| Compound | Space group | Case | Method | Surface energy [J/m²] |
|---|---|---|---|---|
| Nb4AsGeC2 | P-6m2, hexagonal | (20-21) face | ML-r2SCAN | 1.98 |